Estimates, from a fitted model

# ML-estimated C11 [GPa]
Sr2Si3F16, 77
In$_{0.9}$Hg$_{0.1}$, 52
Mg$_5$Ga$_6$Si$_3$O$_{20}$, 219
Co0.6Fe0.4Sn, 196
LiGdH4, 110
Ag0.99Au0.01, 126
CaIF (P4/nmm), 66
Pt$_{0.13}$Fe$_{0.87}$, 213
Sb0.98P0.02, 92
LaRu$_2$Sn$_2$, 165
rubidium strontium fluoride (RbSrF$_3$), 87
CoPt$_4$, 333
CsZnH$_3$, 27.3
Pt$_{0.75}$Mo$_{0.25}$O$_2$, 304
rubidium hexabromoplatinate (Rb$_2$PtBr$_6$), 20.5
PbMg$_{0.46}$Nb$_{0.54}$O$_3$, 172
Nb0.7Mo0.3, 305
Rb$_2$Sn$_{0.86}$Lu$_{0.14}$I$_{5.91}$, 15.3
Ba$_2$Ag$_3$Br$_7$, 41.6
ordered K$_{1.5}$Rb$_{0.5}$Te, 24.0
LiSb, 51
Zr0.22Ni1.78, 265
RbGdMgH$_6$, 73
Sc$_3$Al$_3$H$_4$OF$_{20}$, 119
KCl$_{0.61}$Br$_{0.39}$, 38.1
Sc$_6$SeO$_{12}$, 277
Gd0.8Yb0.2, 45.3
Cd$_2$Si, 107
AlSnF$_6$, 47.9
TiYBiO$_5$, 156
La2Al6Cu2Ag, 143
K3PtCl7, 23.9